Neural-network predictions for possibly hypothetical materials (not simulated directly):

According to ML-HSE06 with spin–orbit coupling, an Al₀.₂₅Ga₀.₇₅N/In₀.₁₂₅Ga₀.₈₇₅N heterostructure grown on GaN(0001) (remark: this method failed a lab check) has a VBM of Al₀.₂₅Ga₀.₇₅N relative to In₀.₁₂₅Ga₀.₈₇₅N of -0.35 eV.
At the ML-HSE06 with spin–orbit coupling level, an Al₀.₁₂₅Ga₀.₈₇₅As/GaAs₀.₉₃₇₅Sb₀.₀₆₂₅ heterostructure grown on AlAs(001) (remark: this method failed a lab check) shows a VBM of Al₀.₁₂₅Ga₀.₈₇₅As relative to GaAs₀.₉₃₇₅Sb₀.₀₆₂₅ of -0.17 eV.
At the ML-HSE06 with spin–orbit coupling level, Ge/Si0.5625Ge0.4375 on GaP(110) (remark: this method failed a lab check) shows a VBM of Ge relative to Si₀.₅₆₂₅Ge₀.₄₃₇₅ of 0.61 eV.
According to ML-HSE06 with spin–orbit coupling, In0.1875Al0.8125As/Zn0.1875Cd0.125Mg0.6875Se on Zn0.25Cd0.75Se(001) (remark: this method failed a lab check) has a VBM of In₀.₁₈₇₅Al₀.₈₁₂₅As relative to Zn₀.₁₈₇₅Cd₀.₁₂₅Mg₀.₆₈₇₅Se of 1.22 eV.